Machine-learning estimates, not calculations

| Crystal | Method | Interfacial work of separation [J/m²] |
|---|---|---|
| cubic SrMg(111) deposited on orthorhombic Ni₃B(010) | surrogate r²SCAN+rVV10 | 2.9 |